Output of a DFT surrogate

RbAsP2O8 (space group P-3) was studied in ML-HSE, where its static dielectric constant κ equals 6.8.

Within ML-HSE, YTiTaO6 (space group P212121) is found to have a static dielectric constant κ of 32.5.

Within ML-r2SCAN and r2SCAN+rVV10, SrCa2Gd2Te2S4 (space group I-42d) is found to have a static dielectric constant κ of 16.7.

ZrMo8O26 (space group P-1) was studied in ML-r2SCAN and HSE06, where its static dielectric constant κ equals 40.8.

Within ML-r2SCAN+U and HSE06, K2Cs4Co2O5 (space group Cm) is found to have a static dielectric constant κ of 10.9.

ZnGaNO4 (space group C2/m) was studied in ML-r2SCAN+U and HSE06, where its static dielectric constant κ equals 9.8.

Within ML-r2SCAN and r2SCAN+rVV10, LaGa3SnS7 (space group P-1) is found to have a static dielectric constant κ of 19.3.

Bi2S3 (space group C2/m) was studied in ML-r2SCAN and r2SCAN+rVV10, where its static dielectric constant κ equals 50.5.

Sr3Sc3Ge2SbO14 (space group R3m) was studied in ML-r²SCAN, where its static dielectric constant κ equals 16.6.

ZnGa2Te4 (space group C2) was studied in ML-HSEsol, where its static dielectric constant κ equals 10.9.

Within ML-r²SCAN, Tl2SbF7 (space group P-1) is found to have a static dielectric constant κ of 12.6.

Within ML-r2SCAN and r2SCAN+rVV10, Ba2Ra3CaS6 (space group C2/m) is found to have a static dielectric constant κ of 13.3.

CsNdTe4 (space group P4/nbm) was studied in ML-r2SCAN+rVV10, where its static dielectric constant κ equals 12.1.

Rb3Ta4Au3C6O28 (space group P-1) was studied in ML-r²SCAN, where its static dielectric constant κ equals 10.8.

Within ML-r2SCAN+rVV10 and HSE06, SrPuH2Cl8 (space group C2/m) is found to have a static dielectric constant κ of 6.18.

Li2AgPO4 (space group I-42m) was studied in ML-r²SCAN, where its static dielectric constant κ equals 7.4.